Surrogate-model predictions

surrogate HSE06 gives a complex of a Li atom occupying an Al site and Si on the Al site in corundum (Al2O3) (remark: shallow levels aren't counted) a transition level above valence band (0/-1) of 1.12 eV.
ML-HSE06 predicts that Br at an O site next to a Na_Hf substitution in polar orthorhombic HfO2 (remark: shallow levels aren't counted) has a transition level above valence band (+2/0) of 0.95 eV.